Estimates from a network trained on simulations for real and hypothetical materials

Compound; Symmetry; System; Theory; Remark; Result
amorphous Fe57Nb43 oxide; -; -; ML-r2SCAN+rVV10; a learned potential made the glass; Young's modulus 82 GPa
amorphous Al0.44Y0.34Si0.22O1.61; -; -; ML-r2SCAN; a learned potential made the glass; formation energy per atom -3.33 eV/atom
CdS; Fm-3m; As on S's site; ML-DD-RSH-CAM; further charges may be stable; (+/0) defect level above the top of the valence band 0.94 eV
Zr3La2O9; C2/m, no. 12; -; ML-r2SCAN; -; direction-averaged coefficient of linear thermal expansion (CLTE) at 300 K 7.7 ×10⁻⁶ K⁻¹